Approximate values from a learned model for known or invented materials (not calculations):

With ML-HSE06 with spin–orbit coupling, we obtain for the junction between Ga₀.₆₈₇₅In₀.₃₁₂₅As and AlP₀.₆₂₅As₀.₃₇₅ on a (110) GaAs substrate (remark: this method failed a lab check) an electron barrier from the first layer into the second of 0.16 eV.
Calculations on Si0.59375Ge0.28125Sn0.125/Si0.84375Ge0.15625 on Si0.75Ge0.25(001) with ML-HSE06 with spin–orbit coupling (remark: this method failed a lab check) yield an electron barrier from the first layer into the second of -0.09 eV.
Calculations on the junction between Ga₀.₈₇₅In₀.₁₂₅As and Al₀.₆₂₅Ga₀.₃₇₅As₀.₄₃₇₅P₀.₅₆₂₅ on a (001) In₀.₄₃₇₅Ga₀.₅₆₂₅P substrate with ML-HSE06 with spin–orbit coupling (remark: this method failed a lab check) yield an electron barrier from the first layer into the second of 0.17 eV.
With ML-HSE06 with spin–orbit coupling, we obtain for the junction between AlP₀.₃₁₂₅As₀.₆₈₇₅ and In₀.₈₁₂₅Ga₀.₁₈₇₅As₀.₆₂₅P₀.₃₇₅ on a (001) AlAs₀.₅₅Sb₀.₄₅ substrate (remark: this method failed a lab check) an electron barrier from the first layer into the second of -0.41 eV.
With ML-HSE06 with spin–orbit coupling, we obtain for Al0.1875Ga0.8125As0.5625P0.4375/InSb on Al0.4375Ga0.5625P(110) (remark: this method failed a lab check) an electron barrier from the first layer into the second of -0.88 eV.
Calculations on the junction between ZnTe₀.₀₆₂₅Se₀.₉₃₇₅ and Zn₀.₆₈₇₅Hg₀.₃₁₂₅Se on a (110) Zn₀.₃₁₂₅Cd₀.₆₈₇₅Se substrate with ML-HSE06 with spin–orbit coupling (remark: this method failed a lab check) yield an electron barrier from the first layer into the second of -0.54 eV.
With ML-HSE06 with spin–orbit coupling, we obtain for the junction between InP₀.₄₃₇₅As₀.₅₆₂₅ and InP₀.₇₅As₀.₂₅ on a (110) InP substrate (remark: this method failed a lab check) an electron barrier from the first layer into the second of 0.12 eV.
With ML-HSE06 with spin–orbit coupling, we obtain for the junction between Hg₀.₆₂₅Mg₀.₃₇₅Se₀.₈₁₂₅Te₀.₁₈₇₅ and Cd₀.₁₈₇₅Zn₀.₈₁₂₅Se on a (110) Zn₀.₀₆₂₅Cd₀.₉₃₇₅S substrate (remark: this method failed a lab check) an electron barrier from the first layer into the second of 0.65 eV.
With ML-HSE06 with spin–orbit coupling, we obtain for the junction between In₀.₆₂₅Al₀.₁₈₇₅Ga₀.₁₈₇₅As and Al₀.₁₂₅In₀.₈₇₅P on a (001) InP substrate (remark: this method failed a lab check) an electron barrier from the first layer into the second of 0.33 eV.
Calculations on the junction between InP₀.₀₆₂₅As₀.₉₃₇₅ and MgSe₀.₅S₀.₅ on a (110) Ge substrate with ML-HSE06 with spin–orbit coupling (remark: this method failed a lab check) yield an electron barrier from the first layer into the second of 1.05 eV.
Calculations on the junction between CdSe and Al₀.₂₅Ga₀.₇₅As₀.₁₂₅Sb₀.₈₇₅ on a (001) Cd₀.₃₁₂₅Mg₀.₆₈₇₅Se₀.₅Te₀.₅ substrate with ML-HSE06 with spin–orbit coupling (remark: this method failed a lab check) yield an electron barrier from the first layer into the second of 0.66 eV.
Calculations on GaAs/In0.6875Al0.3125P on AlAs0.5625Sb0.4375(001) with ML-HSE06 with spin–orbit coupling (remark: this method failed a lab check) yield an electron barrier from the first layer into the second of 0.50 eV.